Estimates for ideal, clean interfaces

* KDyS2 (0001) on YVO4 (100): surrogate r2SCAN+rVV10 work of separation 0.32 J/m²